Task: estimate the ML-r2SCAN meta-GGA result for cubic Sc3C (Pm-3m).
Answer: ΔHf -0.31 eV atom⁻¹

Task: estimate the ML-r2SCAN meta-GGA result for orthorhombic Sc2NiPt5 (Pbam).
Answer: estimated Eg 0.00 eV

Task: estimate the ML-r2SCAN meta-GGA result for the a-SiO2/a-HfO2 interface with Gd–Ga oxide interlayer (cation ratio 75:25) (remark: a learned potential made the glass; this method failed a lab check; the HfO2 is largely crystalline).
Answer: threshold-voltage change (ΔVTH) -0.345 V

Task: estimate the ML-HSE06 hybrid DFT result for orthorhombic Na4Sr3Ge2N6 (Imm2).
Answer: high-frequency dielectric constant ε∞ 4.53

Q: What does ML-r2SCAN meta-GGA give for W3Ir on amorphous HfO2 with 2 O/nm² between them (remark: a learned potential made the glass)?
A: The work per unit area to separate the interface without relaxation is 3.15 J m-2.

Task: estimate the ML model of a learned potential result for a-Ge–As–Se–S (26 at.% Ge, 30 at.% As, 22 at.% Se and 22 at.% S).
Answer: density 3.95 g cm⁻³

Task: estimate the ML-r2SCAN+rVV10 result for tetragonal Mg16TeSe8S7 (I-42m).
Answer: CBM effective mass 0.259 m_0

Q: What does ML-r2SCAN meta-GGA give for hexagonal Pt2S3 (P6_3/mmc)?
A: The unscreened plasma frequency is 3.18 eV.

Task: estimate the ML-DFT (PBEsol) result for rhombohedral In2W2N3 (R3m).
Answer: bulk resistivity at room temperature 22.2 μΩ·cm

Q: What does ML-r2SCAN+rVV10 give for amorphous silicon bismuth oxide (Bi/(Si+Bi) = 0.17) (remark: a learned potential made the glass)?
A: The elastic modulus is 58 GPa.

Q: What does ML-r2SCAN meta-GGA give for the (311) surface of cubic VCoP (F-43m)?
A: The γ_surf is 1.98 J m-2.

Q: What does ML-r2SCAN meta-GGA give for rhombohedral Sr3Y2Si3 (R-3m)?
A: The ΔHf is -0.49 eV atom⁻¹.

Task: estimate the ML-r2SCAN+rVV10 result for K and Sn on each other's sites in KSn2Cl5 (I4/mcm) (charge: 0).
Answer: formation energy of a close antisite pair 0.26 eV

Q: What does ML-r2SCAN meta-GGA give for cubic Cs4Tl6W5O20 (Pm-3m)?
A: The hole eff. mass is 2.38 m_0.

Q: What does ML-r2SCAN meta-GGA give for GaO(NO3) (P21)?
A: The ΔHf is -0.94 eV atom⁻¹.

Q: What does ML-HSE06 hybrid DFT give for tetragonal Zn2GeSiP4 (I-4)?
A: The estimated Eg is 1.85 eV.